Estimates, from a fitted model

ML-estimated elastic modulus [GPa]
Na₉P₄F₂₃ = 24.8
SrCa₂Ta₂O₈ = 170
HfSi₀.₀₉₆₇C₀.₈₇₀₃ = 396
Y₀.₉₆Er₀.₀₄ = 63
F5Ga4 (Pbca) = 45.0